Machine-learning estimates, not calculations

LiF(100) [Fm-3m]/Si₃Ge(110) [P-4m2] [diamond structure (100)] stack by ML-predicted r2SCAN+rVV10 -> separation work 0.34 J/m^2
TiH₂(101) [I4/mmm]/La₂O₂Te(101) [I4/mmm] stack by ML-predicted r2SCAN+rVV10 (remark: this method failed a lab check: work of separation) -> separation work 0.5 J/m^2
RhSi(111) [P2₁3]/Pt(111) [Fm-3m] stack by ML-predicted r2SCAN+rVV10 -> separation work 3.85 J/m^2
I41md NbAs(101) on P-3m1 La2O3(0001) by ML-predicted r2SCAN+rVV10 (remark: this method failed a lab check: work of separation) -> separation work 1.42 J/m^2
PdCu₃(100) [Pm-3m]/ZrRu(100) [Pm-3m] stack by ML-predicted r2SCAN+rVV10 -> separation work 3.96 J/m^2
Au(110) [Fm-3m]/TiGa₃(101) [I4/mmm] stack by ML-predicted r2SCAN+rVV10 -> separation work 2.8 J/m^2
YSi(001) [Cmcm]/YSi₂(10-11) [P6/mmm] stack by ML-predicted r2SCAN+rVV10 -> separation work 2.3 J/m^2
Al(001) coating on NiSi(111) (MnP structure) by ML-predicted r2SCAN+rVV10 (remark: this method has passed no lab check, and failed one on pairs that react) -> ideal work of separation (W_sep) 2.73 J/m^2
C2/m TaTe2(20-1) on Fd-3m LaPt2(111) by ML-predicted r2SCAN+rVV10 -> separation work 1.62 J/m^2
K(110) [Im-3m]/BaAgSb(10-10) [P6₃/mmc] stack by ML-predicted r2SCAN+rVV10 (remark: this method failed a lab check: work of separation) -> separation work 0.37 J/m^2
CaMg₂N₂(0001) [P-3m1]/PtS(100) [P4₂/mmc] stack by ML-predicted r2SCAN+rVV10 -> separation work 2.17 J/m^2
YSi₂(103) [I4₁/amd]/Ir₂P(100) [Fm-3m] stack by ML-predicted r2SCAN+rVV10 -> separation work 5.63 J/m^2
ErMg(111) [Pm-3m]/AuSn₄(010) [Ccce] stack by ML-predicted r2SCAN+rVV10 -> separation work 2.52 J/m^2
V₃B₄(001) [Immm]/La₂O₂Te(103) [I4/mmm] stack by ML-predicted r2SCAN+rVV10 (remark: this method failed a lab check: work of separation) -> separation work 1.67 J/m^2
Co(110) [Fm-3m]/Ca₂Ge(011) [Pnma] stack by ML-predicted r2SCAN+rVV10 (remark: this method failed a lab check: work of separation) -> separation work 2.11 J/m^2
YCu₅(10-10) [P6/mmm]/HoS(100) [Fm-3m] stack by ML-predicted r2SCAN+rVV10 -> separation work 1.77 J/m^2
Zr₅Si₃(0001) [P6₃/mcm]/HfB₂(0001) [P6/mmm] stack by ML-predicted r2SCAN+rVV10 -> separation work 4.74 J/m^2
W(110) [Im-3m]/BaCl₂(001) [Pnma] stack by ML-predicted r2SCAN+rVV10 (remark: this method failed a lab check: work of separation) -> separation work 0.66 J/m^2
CuAu₃(100) [Pm-3m]/Bi₂O₂S(110) [Pnnm] stack by ML-predicted r2SCAN+rVV10 (remark: this method failed a lab check: work of separation) -> separation work 1.03 J/m^2
P4/mbm Mo3B2(110) on I4/mmm SrGa4(101) by ML-predicted r2SCAN+rVV10 -> separation work 3.62 J/m^2
Mg(0001) coating on ZrSi₂(001) (C49 structure) by ML-predicted r2SCAN+rVV10 (remark: this method has passed no lab check, and failed one on pairs that react) -> ideal work of separation (W_sep) 1.89 J/m^2
CuAu(101) on C(001) (diamond structure) by ML-predicted r2SCAN+rVV10 (remark: this method failed its lab check) -> ideal work of separation (W_sep) 2.36 J/m^2
Ta(110) coating on SrO-terminated SrTiO₃(001) (cubic perovskite structure) by ML-predicted r2SCAN+rVV10 (remark: this method failed a lab check: a work of adhesion's change between two substrates) -> ideal work of separation (W_sep) 1.63 J/m^2
BeO₂H₂(001) [P2₁2₁2₁]/SrAgP(10-14) [P6₃/mmc] stack by ML-predicted r2SCAN+rVV10 -> separation work 0.74 J/m^2